Machine-learning estimates, not calculations

{"compound": "wurtzite GaN", "space_group": "P63mc", "system": "Li substituting for Ga as a nearest neighbour of As occupying one Ga site", "method": "estimated HSE06", "neutral complex dissociation energy [eV]": 5.38}
{"compound": "monoclinic HfO2", "space_group": "P21/c", "system": "Li_i defect directly beside the K interstitial", "method": "surrogate HSE06", "binding energy for K_i(+1) + Li_i(+1) → K_i–Li_i(+2) [eV]": -0.08}
{"compound": "zinc-blende ZnS", "system": "Be-on-Zn substitution adjacent to the W_Zn substitutional defect", "method": "ML-HSE06", "pair binding energy at total charge 0 [eV]": 0.16}
{"compound": "Si-I", "system": "interstitial Mn next to interstitial N", "method": "ML-estimated HSE06", "binding energy (positive if they attract) (Mn_i(+1) + N_i(0) → Mn_i–N_i(+1)) [eV]": 2.12}
{"compound": "zinc-blende GaAs", "system": "complex of Si at an As site and a Ni_i interstitial", "method": "estimated HSE06", "binding energy evaluated at mid-gap [eV]": 0.22}
{"compound": "alpha-Al2O3", "system": "complex of a C atom occupying an Al site and a Cu_i interstitial", "method": "ML-estimated HSE06", "binding energy associated with C_Al(+1) + Cu_i(+2) → C_Al–Cu_i(+3) [eV]": 0.57}
{"compound": "cubic BN", "system": "H at an interstitial site directly beside the Fe_B substitutional defect", "method": "ML-predicted HSE06", "binding energy (positive if they attract) (Fe_B(0) + H_i(-1) → Fe_B–H_i(-1)) [eV]": 1.63}
{"compound": "germanium", "system": "As_Ge-F_Ge pair", "method": "ML-HSE06", "neutral complex dissociation energy [eV]": 1.54}
{"compound": "4H-SiC", "system": "first-neighbour pair formed by the Se-on-C substitution and one Ag atom in place of a host Si atom", "method": "ML-predicted HSE06", "binding energy for Ag_Si(-1) + Se_C(+2) → Ag_Si–Se_C(+1) [eV]": 1.81}
{"compound": "wurtzite BeO", "space_group": "P63mc", "system": "F interstitial with Zr substituting for Be as its nearest neighbour", "method": "ML-predicted HSE06", "binding energy (attraction positive) for Zr_Be(+2) + F_i(0) → Zr_Be–F_i(+2) [eV]": 0.58}
{"compound": "wurtzite AlN", "system": "single Li interstitial with Y on the Al sublattice as its nearest neighbour", "method": "estimated HSE06", "pair binding energy (Y_Al(0) + Li_i(-1) → Y_Al–Li_i(-1)) [eV]": 0.78}
{"compound": "zinc-blende InP", "system": "aluminum in place of one indium atom next to calcium replacing an indium atom", "method": "ML-predicted HSE06", "binding energy (Fermi level at mid-gap) [eV]": 0.03}